Estimates from a network trained on simulations (not simulated directly).

Calculations on BiErTe3 (No. 160) with ML-r²SCAN yield a κ_L (avg., isotopically pure, 300 K, r2SCAN-BTE) of 2.06 W/(m·K).
With ML-r²SCAN, we obtain for amorphous Co68B23P9 (remark: a learned potential made the glass; the modulus is about 15% above a fully relaxed glass's) a Young's modulus (Y) of 190 GPa.